According to ML-r2SCAN+rVV10, a (001)-oriented surface of rhodium platinum germanide RhPt$_3$Ge$_8$ (#10) has a specific surface energy of 1.28 J m-2. According to ML-GGA-PBEsol, the (310) surface of Sn5Si2 (C2/c) has a specific surface energy of 0.73 J m-2. According to ML-r²SCAN, the (0001) surface of CrCo3Ga2 (P-3m1) has a specific surface energy of 2.03 J m-2. At the ML-r²SCAN level, the (105) surface of VCr3 (Immm) shows a specific surface energy of 2.68 J m-2. According to ML-r²SCAN, a (102)-oriented surface of niobium tin boride Nb$_4$SnB (#124) has a specific surface energy of 2.30 J m-2. At the ML-r²SCAN level, the (10-10) surface of Ti2Ga2C (P63/mmc) shows a specific surface energy of 1.58 J m-2. According to ML-r²SCAN, a (331)-oriented surface of yttrium aluminum oxide Y$_6$Al$_2$O (#225) has a specific surface energy of 1.16 J m-2. At the ML-r2SCAN+rVV10 level, a (10$\bar{1}$)-oriented surface of cesium potassium barium oxide CsKBa$_4$O$_5$ (#10) shows a specific surface energy of 0.37 J m-2.